Predictions of a model fitted to DFT:

| crystal | space group | theory | maximum ρλ over the transport axes [×10⁻¹⁶ Ω m²] |
|---|---|---|---|
| intermetallic ScPd5Cu2 | #55 | ML-r2SCAN meta-GGA | 22.2 |
| Dy2Zn2In5Ag2Te9 | P1 | ML-r2SCAN+rVV10 | 212 |
| intermetallic Ca3Zn2In | #123 | ML-r2SCAN meta-GGA | 14.3 |
| strontium gallium silicide Sr2GaSi3 | #69 | ML-r2SCAN meta-GGA | 36.4 |
| yttrium zinc nickel germanide Y6Zn3Ni2Ge12 | #164 | ML-r2SCAN meta-GGA | 71 |
| intermetallic Sn2Ti2Co2In5 | #10 | ML-r2SCAN meta-GGA | 71 |
| intermetallic Hf4Bi5 | #139 | ML-r2SCAN meta-GGA | 42.8 |
| Y2NbGe3 | Fmmm | ML-r2SCAN meta-GGA | 33.9 |
| yttrium nickel arsenide Y6NiAs2 | #189 | ML-r2SCAN+rVV10 | 69 |
| Y12Ni5In | Immm | ML-r2SCAN meta-GGA | 38.9 |
| Ca3Co4C4N3 | #139 | ML-r2SCAN meta-GGA | 108 |
| hafnium silicide Hf2Si3 | #59 | ML-r2SCAN meta-GGA | 48.8 |
| intermetallic Nb5Co6Al | #71 | ML-r2SCAN meta-GGA | 29.1 |
| uranium chromium carbide UCr4C4 | #87 | ML-r2SCAN meta-GGA | 40.6 |
| Ca2Ru12Sb7 | P-6 | ML-r2SCAN meta-GGA | 63 |
| intermetallic PdMg2 | #63 | ML-r2SCAN meta-GGA | 13.4 |
| intermetallic La2PtSn | #11 | ML-r2SCAN meta-GGA | 100 |
| YScInPdRh2 | #2 | ML-r2SCAN meta-GGA | 24.4 |
| Sc3Au2Al4 | C2/m | ML-r2SCAN meta-GGA | 24.4 |
| CaRu4Si2 | Pnnm | ML-r2SCAN meta-GGA | 42.5 |
| intermetallic Zn4Cr2Pt6Rh3 | #107 | ML-r2SCAN meta-GGA | 35.5 |
| zinc tin antimonide Zn14SnSb | #38 | ML-r2SCAN meta-GGA | 16.1 |
| intermetallic Zr3Ru4Al | #47 | ML-r2SCAN meta-GGA | 23.5 |
| lanthanum rhodium cadmium germanide La2Rh4CdGe3 | #115 | ML-r2SCAN meta-GGA | 25.0 |
| La2Bi24P8Pt2Au3 | #189 | ML-r2SCAN meta-GGA | 53 |
| Ca2La2Sm2Cu3Ag5 | Cmmm | ML-r2SCAN meta-GGA | 25.6 |
| intermetallic Nb3GaRu4 | #47 | ML-r2SCAN meta-GGA | 26.2 |
| intermetallic Cu5Au5Zn2 | #12 | ML-r2SCAN meta-GGA | 10.9 |
| intermetallic La6CuGa | #139 | ML-r2SCAN meta-GGA | 39.8 |
| cobalt bismuth molybdenum arsenide Co2BiMoAs3 | #194 | ML-r2SCAN meta-GGA | 33.6 |
| tungsten cobalt boride WCoB | #63 | ML-r2SCAN meta-GGA | 23.1 |
| Bi4Te2S | #166 | ML-r2SCAN meta-GGA | 517 |